{"compound": "amorphous Ge5Si5Te76S14", "method": "ML-r2SCAN+rVV10", "remark": "a learned potential made the glass", "formation energy [eV/atom]": 0.0}
{"compound": "melt-quenched amorphous La0.67Si0.33O1.665", "method": "ML-r2SCAN+rVV10", "remark": "a learned potential made the glass", "formation energy [eV/atom]": -3.6}
{"compound": "melt-quenched amorphous Ti0.05Si0.24Se0.51S0.2", "method": "ML-r2SCAN+rVV10", "remark": "a learned potential made the glass", "formation energy [eV/atom]": -0.5}
{"compound": "amorphous S43Sn5Te52", "method": "ML-r2SCAN+rVV10", "remark": "a learned potential made the glass", "formation energy [eV/atom]": 0.1}
{"compound": "melt-quenched amorphous Zr0.67Ti0.26Ge0.07O2", "method": "ML-r2SCAN+rVV10", "remark": "a learned potential made the glass", "formation energy [eV/atom]": -3.4}
{"compound": "melt-quenched amorphous Si0.47K0.37B0.09Na0.07O1.295", "method": "ML-r2SCAN+rVV10", "remark": "a learned potential made the glass", "formation energy [eV/atom]": -2.7}
{"compound": "melt-quenched amorphous Si0.68Sc0.22Ti0.05Ge0.05O1.89", "method": "ML-r2SCAN+rVV10", "remark": "a learned potential made the glass", "formation energy [eV/atom]": -3.1}
{"compound": "amorphous Si77Ge10Se13", "method": "ML-r2SCAN+rVV10", "remark": "a learned potential made the glass", "formation energy [eV/atom]": 0.1}
{"compound": "a-Ag0.9Ta0.1", "method": "ML-r2SCAN+rVV10", "remark": "a learned potential made the glass", "formation energy [eV/atom]": 0.1}
{"compound": "melt-quenched amorphous Ge0.25Sb0.22Se0.53", "method": "ML-r2SCAN+rVV10", "remark": "a learned potential made the glass", "formation energy [eV/atom]": -0.1}
{"compound": "a-Co0.74Ti0.26", "method": "ML-r2SCAN meta-GGA", "remark": "a learned potential made the glass", "formation energy [eV/atom]": -0.1}
{"compound": "melt-quenched amorphous C–H (51 at.% C and 49 at.% H, mass density 1.831 g cm⁻³)", "method": "ML-r2SCAN+rVV10", "remark": "a learned potential made the glass", "formation energy [eV/atom]": 0.1}
{"compound": "amorphous Nb74Ir26 oxynitride with 44% N", "method": "ML-r2SCAN+rVV10", "remark": "a learned potential made the glass", "formation energy [eV/atom]": -1.9}
{"compound": "amorphous H27Si50N23 at 2.219 g/cm³", "method": "ML-r2SCAN+rVV10", "remark": "a learned potential made the glass", "formation energy [eV/atom]": -0.3}
{"compound": "melt-quenched amorphous Ge0.07Sb0.39Te0.54", "method": "ML-r2SCAN+rVV10", "remark": "a learned potential made the glass", "formation energy [eV/atom]": 0.0}
{"compound": "melt-quenched amorphous Al0.53Y0.26Hf0.21O1.605", "method": "ML-r2SCAN+rVV10", "remark": "a learned potential made the glass", "formation energy [eV/atom]": -3.5}
{"compound": "melt-quenched amorphous Sb0.26P0.18Se0.56", "method": "ML-r2SCAN+rVV10", "remark": "a learned potential made the glass", "formation energy [eV/atom]": -0.1}
{"compound": "amorphous B79H16Si5 at 1.831 g/cm³", "method": "ML-r2SCAN+rVV10", "remark": "a learned potential made the glass", "formation energy [eV/atom]": 0.2}
{"compound": "amorphous Te50Si18Se32", "method": "ML-r2SCAN+rVV10", "remark": "a learned potential made the glass", "formation energy [eV/atom]": -0.1}
{"compound": "amorphous In57Ge21Ba13Sn9 oxide", "method": "ML-r2SCAN+rVV10", "remark": "a learned potential made the glass", "formation energy [eV/atom]": -1.9}
{"compound": "amorphous Si72Ge22Pt6 oxide", "method": "ML-r2SCAN+rVV10", "remark": "a learned potential made the glass", "formation energy [eV/atom]": -2.6}
{"compound": "melt-quenched amorphous Zn0.37In0.32W0.16Ga0.15O1.555", "method": "ML-r2SCAN+rVV10", "remark": "a learned potential made the glass", "formation energy [eV/atom]": -1.9}
{"compound": "amorphous Al–Ti–O (24.7 at.% Al, 12.7 at.% Ti and 62.5 at.% O)", "method": "ML-r2SCAN+rVV10", "remark": "a learned potential made the glass", "formation energy [eV/atom]": -3.3}
{"compound": "melt-quenched amorphous Ga0.14Se0.52S0.34", "method": "ML-r2SCAN+rVV10", "remark": "a learned potential made the glass", "formation energy [eV/atom]": -0.1}
{"compound": "amorphous B34Si34Al24Ta8 oxide", "method": "ML-r2SCAN+rVV10", "remark": "a learned potential made the glass", "formation energy [eV/atom]": -2.9}
{"compound": "amorphous Na54Ba29Nb17", "method": "ML-r2SCAN meta-GGA", "remark": "a learned potential made the glass", "formation energy [eV/atom]": 0.1}
{"compound": "melt-quenched amorphous Zn0.51Ge0.3Ta0.19O1.585", "method": "ML-r2SCAN+rVV10", "remark": "a learned potential made the glass", "formation energy [eV/atom]": -2.0}
{"compound": "melt-quenched amorphous Al0.67Ta0.19Y0.14O1.69", "method": "ML-r2SCAN+rVV10", "remark": "a learned potential made the glass", "formation energy [eV/atom]": -3.3}
{"compound": "amorphous Nb56Fe34B10", "method": "ML-r2SCAN meta-GGA", "remark": "a learned potential made the glass", "formation energy [eV/atom]": 0.1}
{"compound": "melt-quenched amorphous Hf0.65Al0.28Ti0.07O1.86", "method": "ML-r2SCAN+rVV10", "remark": "a learned potential made the glass", "formation energy [eV/atom]": -3.6}
{"compound": "melt-quenched amorphous Ta0.54Ti0.33Te0.13O2.27", "method": "ML-r2SCAN+rVV10", "remark": "a learned potential made the glass", "formation energy [eV/atom]": -2.9}
{"compound": "melt-quenched amorphous Ti0.87La0.09Zr0.04O1.955", "method": "ML-r2SCAN+rVV10", "remark": "a learned potential made the glass", "formation energy [eV/atom]": -3.4}